ML-r²SCAN+rVV10 gives the (010) surface of Cs2GeP2 [C2/c] a VBM depth below vacuum of 2.38 eV. ML-r²SCAN+rVV10 predicts that amorphous silicon-carbon-nitrogen-hydrogen (34 at.% Si, 34 at.% C, 11 at.% N and 21 at.% H, ρ = 2.777 g/cm³) (remark: a learned potential made the glass) has an elastic modulus (E) of 255 GPa. ML-DFT (r2SCAN) gives ZnGaAlSiN4 [Pc] an optical dielectric constant of 4.76. ML-r²SCAN+rVV10 gives a TiTe2 contact to 1L HfS2 an unrelaxed work of adhesion of 0.25 J m⁻². ML-r²SCAN+rVV10 with HSE06 band edges predicts that Fm-3m TiN(100) on R-3m NaInSe2(10-14) (remark: this method failed a lab check) has a Φ_Bn of -0.12 eV. ML-r²SCAN with HSE06 band edges predicts that Zr3Au on c-BN(110) (remark: this method failed a lab check) has a Φ_Bn of 3.12 eV. an ML model of a dielectric-dependent hybrid + SOC predicts that CaTiO3/LaAlO3 on PbTi0.5Ge0.5O3(001) (remark: this method failed a lab check) has a band offset CBM(second layer) − CBM(first layer) of 1.53 eV. an ML model of a dielectric-dependent hybrid + SOC predicts that the junction between LaAlxSc1−xO3 (x = 0.25) and Ba0.5Sr0.5Hf0.75Sn0.25O3, strained to LaScO3 (001) (remark: this method failed a lab check) has a band offset CBM(second layer) − CBM(first layer) of -0.29 eV. ML-r²SCAN+rVV10 predicts that bilayer Mg2Ga2Se5 (remark: this method failed a lab check) has a work of adhesion of 0.250 J m⁻². ML-DFT (r2SCAN) gives a-Hf0.53Ta0.32Ge0.15O2.16 (remark: a learned potential made the glass) a total dielectric constant (electronic + ionic) of 16.4. ML-r²SCAN with HSE06 band edges gives an iron-on-titanium substitution in GeTi3O8 [P3221] (remark: further charges may be stable) an E(-/0) - E_VBM of 2.41 eV. ML-r²SCAN+rVV10 with HSE06 band edges gives tetragonal YSi2(101) on Cu2CdSiSe4(110) (remark: this method failed a lab check) a Φ_Bn of 0.47 eV. ML-r²SCAN+U and HSE06 predicts that Mn3SnO6 [Pc] has an ε_s of 16.3. ML-DFT (r2SCAN) gives Ca4Cu2Au5 [P2/m] a predicted VBM–CBM gap of 0.00 eV. an ML model of a dielectric-dependent hybrid + SOC gives the junction between KNbxSb1−xO3 (x = 0.75) and Ba0.5Sr0.5Zr0.25Sn0.75O3, strained to SrTiO3 (001) (remark: this method failed a lab check) a band offset CBM(second layer) − CBM(first layer) of 2.03 eV. ML-r²SCAN+rVV10 gives Y4O4NCl [P-3m1] a predicted VBM–CBM gap of 2.73 eV. ML-DFT (r2SCAN) gives Cs2InAlSe4 [C2/c] an E_form of -1.24 eV atom⁻¹. ML-hybrid DFT (HSE06) gives Na5TlS4 [P21/m] an optical dielectric constant of 3.98. ML-r²SCAN with HSE06 band edges predicts that Be vacancy in Cu2BeGeSe4 [I-4] (in the growth that favours it most) (remark: further charges may be stable) has a defect formation energy at mid-gap of 0.55 eV. ML-r²SCAN+rVV10 gives a neutral thallium monovacancy in AcTl9Te6W2S5 [P4/mmm] (Tl-rich limit) a ΔE_f of 0.87 eV. ML-r²SCAN+rVV10 predicts that a-Si0.42B0.28La0.18P0.12O1.83 (remark: a learned potential made the glass) has a density of 3.08 g/cc. ML-r²SCAN and r²SCAN+rVV10 gives AcFeO3 [Imma] an optical dielectric constant of 5.76. ML-r²SCAN+rVV10 predicts that InSnSiN3 [Cc] has a hole effective mass of 0.83 mₑ. ML-DFT (r2SCAN) predicts that amorphous hafnium yttrium magnesium oxynitride (Y/(Hf+Y+Mg) = 0.18, Mg/(Hf+Y+Mg) = 0.15, N/(N+O) = 0.08) (remark: a learned potential made the glass) has a total dielectric constant (electronic + ionic) of 19.2.